Rough figures, taken from calculations and perturbed at random

Crystal, System, Method, Remark, Result
bulk 2H-WS2, O on S's site next to Re on W's site, approximate HSE06, the donor level of Re_W is probably too deep, charge-neutral pair binding energy -0.2 eV
Al2O3, "0 state of Ge in interstitial configuration, corundum", approximate HSE06, -, long-range migration barrier (within the (0 0 1) plane) 2.22 eV
GeO2, "mobile interstitial Mn [+2], α-quartz, unpaired electrons: 5", approximate r2SCAN, -, diffusion barrier (along [0 0 1]) 0.81 eV
monoclinic HfO2, W on the Hf sublattice next to an extra O atom between lattice sites, approximate HSE06, W_Hf–O_i(+2) is lower with its parts further apart, position of the +3/+2 level above the VBM 0.12 eV